Estimated by a model fitted to DFT

surrogate HSE06 gives the Cr(i)-F(i) associate in monoclinic hafnium(IV) oxide (remark: shallow levels aren't counted) a transition level above valence band (+3/+2) of 1.16 eV.